Every entry in this file is a machine-learned estimate of what the listed functional would return, not a calculated or measured result. Some random noise has been added.

The surrogate hybrid DFT (HSE06) prediction for the binding energy of the complex (neutral defects, energy cost of separating the pair) of a tungsten–gallium defect pair (W_Sn–Ga_Sn) in α-stannous oxide is about 0.52 eV.
According to surrogate hybrid DFT (HSE06), the binding energy (positive if they attract) (between neutral defects) for a titanium–fluorine defect pair (Ti_C–F_C) in cubic diamond (C) equals about 4.9 eV.
System: the (Au_Al–Na_La) defect complex in rhombohedral LaAlO₃; functional: surrogate hybrid DFT (HSE06); pairing energy (neutral pair from neutral constituents, positive if bound): 0.5 eV.
For a system consisting of a vacant site bordered by three Te and one Se in substitutional positions in diamond cubic Si (Fd-3m), the surrogate hybrid DFT (HSE06) total neutral-cluster binding energy is 10.8 eV.
The surrogate hybrid DFT (HSE06) number for the pair binding energy for neutral defects (isolated defects minus complex) of a complex of bismuth on the oxygen site and a niobium interstitial defect in baddeleyite (ZrO2) is 2.7 eV.
For the interface between antimony(0001) and ditungsten carbide (111) containing B at an areal density of 2.0 nm^-2 (remark: not checked against measurements), surrogate DFT (r2SCAN) gives the relaxed interfacial work of separation as 1.1 J/m².
If you need the impurity-modified work of separation for platinum(111) bonded to strontium fluoride (110) with Cr impurities at 1.1e15 cm⁻² in between (remark: not checked against measurements), surrogate DFT (r2SCAN) gives 1.2 J/m².
What does surrogate DFT (r2SCAN) give for the interface segregation energy (lowest-energy interface site minus semiconductor bulk site) of Al at an interstitial site at the boundary between silicon(110) and a film of indium (remark: an idealized interface)? -1.76 eV.
The surrogate DFT (r2SCAN) result for the relaxed work of separation (cost per unit area of detaching the film, with the impurity on the more favourable face) of the antimony(0001)/Re-ended rhenium diboride (0001) junction incorporating N at a coverage of 0.57 ML (remark: not checked against measurements) is 1.1 J/m².
The predicted interfacial dopant segregation energy for interstitial Ag placed at the vanadium digermanide (CrSi2 type)-on-silicon(111) interface (remark: an idealized interface), using surrogate DFT (r2SCAN), is about -2.0 eV.
Modelling the Sc_i defect at the interface of silicon(111) with an overlayer of molybdenum (remark: an idealized interface) with surrogate DFT (r2SCAN), one finds that the segregation energy (negative when the best interface site is more stable than a site inside the semiconductor) is -2.3 eV.
When Nb on Ge's site next to interstitial S in zinc-blende SiGe (F-43m, an ordered alloy) is treated with surrogate hybrid DFT (HSE06), the binding energy (neutral defects, energy released on pairing) is about 3.1 eV.
Evaluating the work of separation for the cobalt(0001)/disilicon dinitride oxide (110) junction incorporating F at a dose of 1.1e15 cm^-2 (remark: not checked against measurements) with surrogate DFT (r2SCAN) gives 1.0 J/m².
The relaxed separation work that surrogate r2SCAN+rVV10 assigns to a film of ruthenium(0001) on baddeleyite-structured hafnium oxide (1̄11) with S at 0.71 monolayer coverage at the interface (remark: this method failed a lab check: a work of adhesion's change between two substrates) is about 0.53 J/m².
The surrogate hybrid DFT (HSE06) functional places the binding energy (positive if they attract) (between neutral defects) for a Si monovacancy next to Sb incorporated on the C sublattice in 4H-carborundum at about 7.96 eV.
If surrogate hybrid DFT (HSE06) is used for a dopant-vacancy complex of composition Ga2SeV in Si-I, the resulting total binding energy (energy released on assembling the neutral cluster from isolated neutral defects) is 5.3 eV.
Entry for gallium replacing silicon next to the sulfur interstitial (Ga_Si–S_i) in orthorhombic Si2N2O (Cmc21, orthorhombic): surrogate hybrid DFT (HSE06) pairing energy (energy released on pairing) for neutral pair from neutral constituents = 2.1 eV.
